# Learned estimates of DFT results for possibly hypothetical materials

We ran ML-r2SCAN+rVV10 with HSE06 band edges on monolayer MoTe2 on a Ti2CCl2 electrode (remark: this method failed a lab check) and found that its electron barrier is 0.96 eV.
We ran ML-r2SCAN+rVV10 with HSE06 band edges on monolayer SnS on a WSi2 (110) electrode (remark: this method failed a lab check) and found that its electron barrier is 0.79 eV.
When monolayer SnO on a Rh (110) electrode is calculated with ML-r2SCAN+rVV10 with HSE06 band edges (remark: this method failed a lab check), the electron barrier is 2.12 eV.
When monolayer SnS2 on a NbC (100) electrode is calculated with ML-r2SCAN+rVV10 with HSE06 band edges (remark: this method failed a lab check), the electron barrier is 0.14 eV.
We ran ML-r2SCAN+rVV10 with HSE06 band edges on monolayer MoSSe (Se side down) on a PdTe2 electrode (remark: this method failed a lab check) and found that its electron barrier is 1.09 eV.
We ran ML-r2SCAN+rVV10 with HSE06 band edges on monolayer WS2 on a Ru (0001) electrode (remark: this method failed a lab check) and found that its electron barrier is 0.78 eV.
When monolayer MoTe2 on a NiTe2 electrode is calculated with ML-r2SCAN+rVV10 with HSE06 band edges (remark: this method failed a lab check), the electron barrier is 0.74 eV.
We ran ML-r2SCAN+rVV10 with HSE06 band edges on monolayer GaSe on an Y (10-10) electrode (remark: this method failed a lab check) and found that its electron barrier is 1.73 eV.
When monolayer ZrS3 on an Au (100) electrode is calculated with ML-r2SCAN+rVV10 with HSE06 band edges (remark: this method failed a lab check), the electron barrier is 0.17 eV.
We ran ML-r2SCAN+rVV10 with HSE06 band edges on monolayer MoSSe (Se side down) on Td-WTe2 (remark: this method failed a lab check) and found that its electron barrier is 0.97 eV.
When monolayer MoSSe (S side down) on Sn(101) is calculated with ML-r2SCAN+rVV10 with HSE06 band edges (remark: this method failed a lab check), the electron barrier is 0.38 eV.
When monolayer ZrNCl on a RhTe2 electrode is calculated with ML-r2SCAN+rVV10 with HSE06 band edges (remark: this method failed a lab check), the electron barrier is 0.50 eV.